The numbers that follow are not calculations or measurements: all are machine-learned estimates of what the specified method would give. Some random noise has been added.

The ML-estimated r2SCAN+rVV10 data give the relaxed work of separation (cost per unit area of detaching the film, with the impurity on the more favourable face) for a film of Cd(0001) on lithium niobate-type LiTaO3(11-20) with a sheet density of 1.1e15 Cr atoms per cm² at the interface (remark: this method failed a lab check: a work of adhesion's change between two substrates) as 1.2 J/m^2.
Modelling the interface between In(101) and B-terminated aluminium diboride-type MgB2(0001) containing an amount of Si equivalent to 1.12 ML (remark: this method has passed no lab check, and failed one on pairs that react) with ML-estimated r2SCAN+rVV10, one finds that the relaxed separation energy per unit area is about 0.8 J/m^2.
In this work, the relaxed work of separation (impurity left on the energetically preferred surface) for a film of CoAl(110) on Mo-terminated A15-type Mo3Si(001) with F at a coverage of 0.75 ML at the interface (remark: not checked against measurements) at the ML-estimated r2SCAN meta-GGA level is 0.99 J/m^2.
We consider Au(111) on B-type pentoxide-type Nb2O5(111) with 1.4e15 Cl atoms per square centimetre where the two meet (remark: not checked against measurements), for which the ML-estimated r2SCAN meta-GGA film-substrate work of separation (including relaxation, with the impurity remaining on the surface where it is more stable) is 0.21 J/m^2.
In the ML-estimated r2SCAN meta-GGA description of the TiN(001)/HfO2(111) (baddeleyite type) stack with Zr impurities at 8.2e14 cm⁻² between the layers (remark: not checked against measurements), the relaxed separation energy per unit area is 1.25 J/m^2.
System: Cu(111) on B-terminated CuAl2-type Mo2B(001) with 0.26 ML of S trapped beneath the film (remark: not checked against measurements); functional: ML-estimated r2SCAN meta-GGA; relaxed work of separation (cost per unit area of detaching the film, with the impurity on the more favourable face): 1.3 J/m^2.
Property: work of separation after relaxation; system: a layer of Rh(001) on a substrate of fluorite-type CaF2(111) with 0.60 ML of Cl sandwiched between them (remark: not checked against measurements); ML-estimated r2SCAN meta-GGA value: 0.1 J/m^2.
Note that the ML-estimated r2SCAN+rVV10 work of separation (relaxed, with the impurity staying on whichever surface gives the lower energy) for SiO2(111) (α-cristobalite type) coated with Rh(111), with an amount of H equivalent to 0.29 ML at the boundary (remark: this method failed a lab check: a work of adhesion's change between two substrates) is 0.8 J/m^2.
For the Sb(0001)/C-terminated ζ-Fe2N-type W2C(110) interface after the addition of a sheet density of 1.4e15 C atoms per cm² (remark: not checked against measurements), we find the ML-estimated r2SCAN meta-GGA film-substrate work of separation (including relaxation, with the impurity remaining on the surface where it is more stable) to be 0.25 J/m^2.
Turning to the Co(0001)/Pt-terminated delafossite-type PtCoO2(0001) stack with 6.3e14 atoms/cm² of C between the layers (remark: this method has passed no lab check, and failed one on pairs that react), the ML-estimated r2SCAN+rVV10 relaxed interfacial work of separation amounts to 5.3 J/m^2.
In this work, the relaxed work of separation for Sr(111) on CuAl2-type W2B(101) with 0.62 ML of Cl between them (remark: not checked against measurements) at the ML-estimated r2SCAN meta-GGA level is 1.6 J/m^2.
If you need the relaxed work of adhesion for TiN(001) deposited over S at 11.0 atoms per nm² on fluorite-type NiSi2(110) (remark: not checked against measurements), ML-estimated r2SCAN meta-GGA gives 0.9 J/m^2.
